ML-G0W0 with spin-orbit coupling predicts that monoclinic CuSbF$_5$ in C2/c has an estimated bandgap of 4.94 eV. ML-r2SCAN gives the Ti$_3$Be/amorphous Al$_2$O$_3$ interface, with 2 interfacial O atoms per nm² (remark: a learned potential made the glass) a work of separation W$_{sep}$ without relaxation of 3.45 J m⁻². an ML model of a learned potential predicts that melt-quenched amorphous Se$_{39}$Ge$_{36}$Te$_{19}$Si$_6$ has a specific mass of 4.56 g/cm³. ML-r2SCAN+U, with HSE06's ε∞ gives monoclinic KNa$_2$SnO$_4$ in C2/m a static dielectric constant κ of 8.3. ML-r2SCAN+rVV10 with HSE06 band edges gives triclinic HfZrO4(001) [baddeleyite (001)]/RbLaS2(10-14) a valence-band edge of HfZrO$_4$ above that of RbLaS$_2$ of -1.73 eV. ML-r2SCAN predicts that the InAlP$_2$(110)–NbPd$_3$ interface has an interfacial energy γ of 0.41 J m⁻². ML-r2SCAN and r2SCAN+rVV10 gives monoclinic RbAg$_3$S$_2$ in C2/m a static dielectric constant κ of 13.4. ML-r2SCAN gives Zr3TlPSe4 in P4mm a shear modulus of 25.2 GPa. an ML model of a dielectric-dependent hybrid with spin–orbit coupling gives the β-(Al$_{0.75}$Ga$_{0.25}$)$_2$O$_3$–β-Al$_{0.75}$In$_{0.25}$GaO$_3$ heterointerface, strained to β-Al$_{0.25}$Ga$_{1.75}$O$_3$ (−201) (remark: this method failed a lab check) a conduction-band edge of β-Al$_{0.75}$In$_{0.25}$GaO$_3$ above that of β-Al$_{1.5}$Ga$_{0.5}$O$_3$ of -0.72 eV. ML-r2SCAN+rVV10 gives orthorhombic HfGeTiS$_6$ in Fdd2 a formation energy from the elements of -1.19 eV/atom. ML-r2SCAN gives cubic BaCr$_2$O$_7$ in Pa-3 a shear modulus of 11.8 GPa. ML-r2SCAN on a learned potential's paths gives B diffusion via vacancies in orthorhombic U$_2$AlB$_2$ in Cmmm (path: the easiest) an activation barrier for hopping of 1.78 eV. ML-r2SCAN+rVV10 predicts that the (010) surface of MnZnCl4 in Pbcn has a surface energy per unit area of 0.30 J m⁻². ML-r2SCAN predicts that melt-quenched amorphous HfO$_2$-La$_2$O$_3$-Al$_2$O$_3$ (molar ratio 69.3:19.6:11.1) (remark: a learned potential made the glass) has a low-frequency dielectric constant of 19.4. ML-HSE06 with spin–orbit coupling predicts that the InAs–InAlAs (50% In) heterointerface, strained to GaSb (001) (remark: this method failed a lab check) has a conduction-band edge of In$_{0.5}$Al$_{0.5}$As above that of InAs of 0.62 eV. ML-HSE06, on the structure from r2SCAN+U predicts that Sn3TeO6 in R-3 has an ε$_{inf}$ of 5.30. ML-r2SCAN with HSE06 band edges predicts that the c-BN(110)–Pd$_2$Ge interface (remark: this method failed a lab check) has an n-type SBH of 2.60 eV. ML-r2SCAN+U gives triclinic Y$_{16}$CrS$_{15}$O$_{48}$ in P-1 an incompressibility of 95 GPa. ML-r2SCAN predicts that the (010) monoclinic CsSrAsO$_4$ surface in P2$_1$/m has a surface energy per unit area of 0.30 J m⁻². ML-r2SCAN gives La in Pt at 800 K a ΔG$_{seg}$ at grain boundaries of -1.36 eV. ML-r2SCAN+rVV10 with HSE06 band edges gives Co(0001) on NaCl(001) (rock salt structure) an n-type SBH of 2.87 eV. ML-r2SCAN predicts that the 4H-SiC(000-1)–MgCu$_2$ interface has an interfacial energy γ of 1.58 J m⁻². ML-r2SCAN+rVV10 gives tetragonal Ag$_4$LiBr$_5$ in I4/m an estimated bandgap of 1.51 eV. ML-r2SCAN+rVV10 predicts that the (110) cubic Ga$_3$LiS$_4$ surface in P-43m has an E$_{vac}$ − E$_{VBM}$ of 6.02 eV.